# Output of a DFT surrogate for materials that may not exist

At the ML-r2SCAN level, Hf2Ir6B (Fm-3m) shows an intrinsic resistivity at 300 K of 14.2 uOhm cm. At the ML-r2SCAN level, KV₅S₈ (No. 8) shows an incompressibility of 64 GPa.